Compound, Symmetry, Case, Functional, Remark, Result
orthorhombic LaMg2NbN4, Pmn21, Li(Mg), ML-HSE06, further charges may be stable, charge-state transition level (0/1-) referenced to the VBM 0.4 eV
InxGa1−xP (x = 0.3125)/In0.125Al0.4375Ga0.4375As heterostructure grown on GaAs(001), -, -, ML-HSE06+SOC, this method failed a lab check, valence-band edge of In0.3125Ga0.6875P above that of In0.125Al0.4375Ga0.4375As -0.2 eV
ZnTe/MgSe1−xTex (x = 0.3125) heterostructure grown on GaSb(001), -, -, ML-HSE06+SOC, this method failed a lab check, conduction-band edge of MgSe0.6875Te0.3125 above that of ZnTe -0.2 eV
cubic Pd2ZrSi, Fm-3m, -, ML-DD-RSH-CAM with spin-orbit coupling, -, predicted energy gap 0.8 eV
rhombohedral CsPb(HF2)3(10-11), R-3, -, ML-r2SCAN, -, surface energy 0.2 J/m2
tetragonal ScSb2O4Cl, P4/mmm, -, ML-r2SCAN, -, electron effective mass m* 0.3 m₀
Cl2AlSn4, P-4m2, -, ML-r²SCAN+rVV10, -, bulk modulus B 26 GPa
amorphous Si58Li28B14 oxide, -, -, ML-r²SCAN+rVV10, a learned potential made the glass, mass density 2.2 g/cm3
Sc5Ti2B12, R-3m, (0001) surface, ML-r2SCAN, -, surface energy 2.1 J/m2
HgCr2O7, P21/c, (001) surface, ML-r2SCAN, -, E_vac − E_VBM 8.2 eV
W2B/ZnO(0001), -, -, ML-r²SCAN with HSE06 band edges, this method failed a lab check, Schottky barrier to the conduction band -0.6 eV
"amorphous LaSrON (47.1 at.% La, 1.5 at.% Sr, 10.3 at.% O and 41.2 at.% N)", -, -, ML-r2SCAN, a learned potential made the glass, static relative permittivity εr 27